# Approximate values from a learned model for materials that may not exist

## HfCrFe (space group Imma), neutral Fe vacancy, Fe-rich
ML-r²SCAN results
formation energy E_f: 2.62 eV

## Mg₄Sc₂₈In₉Au₂₂ intermetallic (space group #229), neutral indium vacancy, In-rich
ML-r²SCAN results
formation energy E_f: 2.15 eV

## ordered Cd₄.₅Hg₁.₅GeSe₇ (space group #2), neutral selenium vacancy, Se-rich
ML-r2SCAN+rVV10 results
formation energy E_f: 1.59 eV

## SrGe₂Sb₄Te₉S₃ (space group #12), neutral tellurium vacancy, Te-rich
ML-r2SCAN+rVV10 results
formation energy E_f: 0.84 eV

## yttrium monoselenide (YSe) (space group #194), neutral selenium vacancy, Se-rich
ML-r²SCAN results
formation energy E_f: 4.72 eV

## YHf₂ZrN₅ (yttrium hafnium zirconium nitride) (space group #63), neutral nitrogen vacancy, N-rich
ML-r²SCAN results
formation energy E_f: 2.47 eV

## ordered Ti₀.₅Hf₁.₅N₃ (space group #11), neutral nitrogen vacancy, N-rich
ML-r²SCAN results
formation energy E_f: -0.54 eV

## scandium orthoborate (ScBO₃) (space group #63), neutral scandium vacancy, Sc-rich
ML-r²SCAN results
formation energy E_f: 14.41 eV

## Ti8C4O3N (space group R-3m), neutral O vacancy, O-rich
ML-r²SCAN results
formation energy E_f: 5.08 eV

## Gd₈PtPd₂ intermetallic (space group #12), neutral palladium vacancy, Pd-rich
ML-r²SCAN results
formation energy E_f: 2.39 eV

## Sn4C3N (space group R-3m), neutral N vacancy, N-rich
ML-r²SCAN results
formation energy E_f: 1.00 eV

## Pt₈CuGa₂ intermetallic (space group #12), neutral platinum vacancy, Pt-rich
ML-r²SCAN results
formation energy E_f: 0.50 eV

## MnY2HfSe6 (space group P-4m2), neutral Se vacancy, Se-rich
ML-r²SCAN results
formation energy E_f: 3.39 eV

## Y₇VPd₂S₃ (yttrium vanadium palladium sulfide) (space group #2), neutral sulfur vacancy, S-rich
ML-r²SCAN results
formation energy E_f: 4.92 eV

## Y4Ge3CSe4 (space group Pm), neutral Se vacancy, Se-rich
ML-r2SCAN+rVV10 results
formation energy E_f: 3.88 eV

## Y₂FeW₄Ge₃ (yttrium iron tungsten germanide) (space group #115), neutral tungsten vacancy, W-rich
ML-r²SCAN results
formation energy E_f: 1.09 eV

## LiLaIn₂S₅ (lithium lanthanum indium sulfide) (space group #120), neutral lithium vacancy, Li-rich
ML-r²SCAN results
formation energy E_f: 3.55 eV

## Pd₇Ge₄ (palladium germanide) (space group #18), neutral palladium vacancy, Pd-rich
ML-r²SCAN results
formation energy E_f: 0.94 eV

## MnFe4Al2Si (space group I4/mcm), neutral Fe vacancy, Fe-rich
ML-r²SCAN results
formation energy E_f: 0.90 eV

## NiSr₄O₅ (nickel strontium oxide) (space group #12), neutral nickel vacancy, Ni-rich
ML-r²SCAN results
formation energy E_f: 2.64 eV

## Ti₂PtAuBN (space group #164), neutral boron vacancy, B-rich
ML-r²SCAN results
formation energy E_f: 1.40 eV

## Sr₆CaZr(GdO₃)₆ (space group #148), neutral strontium vacancy, Sr-rich
ML-r²SCAN results
formation energy E_f: 8.29 eV

## CaFe₄Si₂ (calcium iron silicide) (space group #58), neutral iron vacancy, Fe-rich
ML-r²SCAN results
formation energy E_f: 1.60 eV

## NbTi7N8 (space group Fm-3m), neutral Ti vacancy, Ti-rich
ML-r²SCAN results
formation energy E_f: 2.54 eV